| Compound | Symmetry | Theory | Resistivity × MFP, worst axis [×10⁻¹⁶ Ω m²] |
|---|---|---|---|
| Y8NiSn2 | C2/m | ML-r²SCAN | 45.9 |